ML-r2SCAN+U gives CaFeErSb2P6O24 in #146 (remark: 4f moments left out) a largest atomic moment of 4 μB.

ML-DFT-r2SCAN gives Ca12Re3GdBa4 in #12 a states at the Fermi level of 0.68 per eV per atom.